Estimates, from a fitted model

For each compound: ML-estimated incompressibility [GPa]; ML-estimated total thermal conductivity [W/mK]; ML-estimated formation enthalpy [eV/atom]
Li₃MnFeO₅, 129, 3.5, -2.06
FeAs2O6, 154, 8, -1.52
CsBi, 13.3, 0.69, -0.49
Yb₂In₃Au, 63, 19, -0.63
Zr₄Cu₃PbO₁₂, 173, 2.7, -2.61
Ga₀.₁₆Ge₀.₆₄Co₆.₃₂W₀.₈₈ (Pm3̄m, No. 221), 211, 13, -0.06
Ir₀.₈Ru₀.₂, 338, 120, -0.01
Ti₃Ca₃I₂O₁₄, 75, 1.4, -2.59
Sm₂Co₂Cl₄O₁₅, 47.1, 1.7, -1.07
Ga₂Sn₂Ge₃O₁₃, 164, 10, -2.01
Ti₀.₅Mn₀.₅O₂, 161, 5.8, -2.54
SrGdFeCuO₅, 117, 4.2, -2.47
Bi₀.₉₄Sb₀.₀₆, 34.7, 8, 0.01
Eu₀.₉₃₁Nd₀.₀₄₉Pb₀.₀₁Ca₀.₀₁CO₃, 73, 2.5, -2.54
BaMnH₉, 27.2, 2.2, -0.18
NbBe₂, 177, 42, -0.28
GaSmO₃ (Pnma, No. 62), 185, 6.0, -3.09
Ba5HfCoSb5, 37.7, 0.63, -1.01
Cs₂FeP₅N₆O, 65, 3.4, -0.81
SrYbC4N7, 62, 4.4, -0.58
BaPbS₃, 38.4, 0.77, -1.14
Na₂Rh₁₂As₇, 169, 10, -0.52
Ni₉Pb₆W₅O₃₀, 125, 2.1, -1.64
CrAs₂O₆ (C2/c, No. 15), 56, 5.9, -1.67
AlCo2B2, 201, 23, -0.39
V6Cu3Ag6P2O26, 70, 1.1, -1.77
Sr₂Hf₂Ti₃MnO₁₄, 150, 1.8, -3.29
WRuP, 276, 11, -0.43
Y₀.₉₇Mg₀.₀₃Pd₃B₀.₃₅, 148, 29, -0.82
Sc₁.₄₈Zr₀.₁F₂.₅₂, 74, 2.7, -3.53
Ca₀.₂₈₂Fe₀.₆₅₈O, 136, 4.6, -2.04
Nb₃Ge₀.₉Si₀.₁, 174, 12, -0.31